Estimates, from a fitted model

For each compound: ML-estimated band gap energy [eV]; ML-estimated dielectric constant; ML-estimated bulk modulus K [GPa]
Rb2Cu8O9 = 1.40 8 47.7
Hg0.95Be0.05Te = 0.18 21 43.4
Gd3Nb0.94B0.06O7 = 4.01 26 134
Sn0.05C0.95H4 = 8.16 3.6 5.2
CsHo0.95La0.05S2 = 3.70 11 46.4
NbCu3Se3.6S0.4 = 2.15 7.0 39.5
CsSn0.3Ge0.7Br3 = 2.23 18 15.2
K1.9Cs0.1Bi8Se13 = 0.51 66 33.9
Lu0.995Hf0.005PO4 = 8.65 8 174
SrErNaTe3 (#63) = 2.24 13 31.7
Ba3In2(AsO4)4 = 3.55 10 65
ordered K1.5Li0.5WO4 = 5.45 6.6 29.0
BaSrGeSe4 = 2.46 12 29.8
Ag2In2GeSe4.44S1.56 (#9) = 1.77 11 34.4
GaSnTe = 0.90 13 31.8
Rb2LiCuSe4 = 1.34 9 21.5
Ba2VP12 = 0.84 13 35.2
Ba2SnSe2O2 = 2.13 13 46.9
BaNa6Se4 (#186) = 2.88 9 28.4
BaSi2CoO6 (#63) = 3.63 9 81
Rb4CrBr6 = 2.42 5.6 14.9
KBi(SO4)2 = 4.07 18 38.9
Zn0.99Ga0.01Cl0.01S0.99 = 3.59 8 75
CaNaP = 1.90 13 44.3